Estimated by a model fitted to DFT

{"compound": "Si2N2O", "space_group": "Cmc21", "system": "Ag migration by the interstitial mechanism, orthorhombic, charge -1", "method": "surrogate r2SCAN", "migration barrier [eV]": 0.58}
{"compound": "ZnO", "space_group": "P63mc", "system": "Pd migration by the interstitial mechanism, wurtzite, charge +2", "method": "ML-estimated r2SCAN", "migration barrier [eV]": 1.01}
{"compound": "ZnSe", "system": "diffusion of the Ag(Zn)-V(Zn) complex, charge state -2", "method": "ML-r2SCAN", "migration barrier [eV]": 1.36}
{"compound": "GaN", "system": "diffusion of the Ta(Ga)-V(Ga) complex, charge state -1", "method": "ML-predicted r2SCAN", "migration barrier [eV]": 2.63}
{"compound": "TiC", "space_group": "Fm-3m", "system": "He(i) diffusion, rock-salt", "method": "estimated r2SCAN", "migration barrier [eV]": 1.21}
{"compound": "La2O3", "space_group": "P-3m1", "system": "diffusion of the P(O)-V(O) complex, hexagonal, charge state +1", "method": "ML-predicted HSE06", "migration barrier [eV]": 1.7}
{"compound": "ZnTe", "system": "Zr(i) diffusion, charge state +1", "method": "ML-predicted HSE06", "migration barrier [eV]": 1.63}
{"compound": "SiC", "space_group": "F-43m", "system": "diffusion of the In(C)-V(C) complex, 3C, charge state +1", "method": "surrogate HSE06", "migration barrier [eV]": 7.39}
{"compound": "Y3Al5O12", "space_group": "Ia-3d", "system": "Sn migration by the interstitial mechanism, garnet, charge 0", "method": "surrogate HSE06", "migration barrier [eV]": 0.73}
{"compound": "ZrO2", "space_group": "P42/nmc", "system": "He migration by the interstitial mechanism, tetragonal, charge 0", "method": "surrogate HSE06", "migration barrier [eV]": 1.22}
{"compound": "ZrSiO4", "space_group": "I4_1/amd", "system": "diffusion of the As(O)-V(O) complex, zircon-type, charge state +1", "method": "ML-r2SCAN", "migration barrier [eV]": 2.61}
{"compound": "BAs", "space_group": "F-43m", "system": "Br(i) diffusion, zinc-blende, charge state -1", "method": "surrogate HSE06", "migration barrier [eV]": 1.49}
{"compound": "HfO2", "space_group": "Pca2_1", "system": "Cu(i) diffusion, polar orthorhombic, charge state 0", "method": "surrogate r2SCAN", "migration barrier [eV]": 1.2}
{"compound": "C", "space_group": "Fd-3m", "system": "diffusion of the Bi(C)-V(C) complex, diamond-cubic, charge state -2", "method": "ML-estimated r2SCAN", "migration barrier [eV]": 9.38}
{"compound": "TiO2", "space_group": "P4_2/mnm", "system": "diffusion of the F(O)-V(O) complex, rutile, charge state +1", "method": "ML-predicted r2SCAN", "migration barrier [eV]": 1.95}
{"compound": "WSe2", "space_group": "P6_3/mmc", "system": "Fe(i) diffusion, bulk 2H, charge state +1", "method": "surrogate HSE06", "migration barrier [eV]": 0.86}
{"compound": "Si", "system": "W(i) diffusion, charge state +1", "method": "estimated r2SCAN", "migration barrier [eV]": 1.78}
{"compound": "CdTe", "system": "I(i) diffusion, charge state +3", "method": "ML-estimated HSE06", "migration barrier [eV]": 1.08}
{"compound": "Ge", "space_group": "Fd-3m", "system": "Cr migration by the interstitial mechanism, diamond-cubic, charge 0", "method": "ML-predicted r2SCAN", "migration barrier [eV]": 0.59}
{"compound": "GaInAs2", "space_group": "P-4m2", "system": "Li(i) diffusion, ordered zinc-blende, charge state +1", "method": "surrogate r2SCAN", "migration barrier [eV]": 0.53}
{"compound": "GaAs", "system": "W(i) diffusion, charge state +2", "method": "ML-HSE06", "migration barrier [eV]": 1.28}
{"compound": "Ga2O3", "space_group": "C2/m", "system": "B(i) diffusion, β-phase, charge state +1", "method": "estimated HSE06", "migration barrier [eV]": 1.39}
{"compound": "Al2O3", "space_group": "C2/m", "system": "Mo(i) diffusion, θ-phase, charge state 0", "method": "ML-estimated HSE06", "migration barrier [eV]": 0.5}
{"compound": "In2O3", "space_group": "Ia-3", "system": "Nb(i) diffusion, bixbyite, charge state +4", "method": "ML-r2SCAN", "migration barrier [eV]": 1.67}